Properties predicted by machine learning for materials that may not exist (not calculations).

Ag3Bi3MnSe8 in R-3m; ML-r2SCAN+rVV10; compression modulus: 59 GPa
MoAl5/CdZnTe2(001) metal-semiconductor junction; ML-r2SCAN meta-GGA; γ_int: 1.07 J/m²
amorphous Zr70Y19Si11 oxide; ML-r2SCAN+rVV10 (remark: a learned potential made the glass); energy of formation from the elements: -3.64 eV atom⁻¹
BaSrAl4CdO9 in #160; ML-r2SCAN+rVV10; compression modulus: 108 GPa
NaGdO2 in #141; ML-r2SCAN meta-GGA (remark: without LO-TO splitting); ω_max(Γ): 426 cm-1
CdSnAsP in #24, H interstitial; an ML model of the study of a defect (r2SCAN+rVV10, against HSE06's band edges) (remark: further charges may be stable); defect formation energy (DFE) with E_F at the center of the band gap, under defect-favoring growth conditions: 1.07 eV
(011)-oriented Mn3O4 surface in #74; ML-r2SCAN meta-GGA; specific surface energy: 1.10 J/m²
Ga3Al2N5 in #5; ML-r2SCAN meta-GGA; estimated energy band gap: 3.14 eV
Bi3BTe6 (2L); ML-r2SCAN+rVV10 (remark: this method failed a lab check); work of adhesion (W_ad): 0.307 J/m²
amorphous Si54W35B11; ML-r2SCAN meta-GGA (remark: a learned potential made the glass); energy of formation from the elements: 0.14 eV atom⁻¹
Nb2AlC/InGaP2(110) metal-semiconductor junction; ML-r2SCAN with HSE06 band edges (remark: this method failed a lab check); Schottky barrier height for electrons: 0.60 eV
K2ZnMo2O8 in #164; ML-r2SCAN meta-GGA; formation enthalpy: -2.14 eV atom⁻¹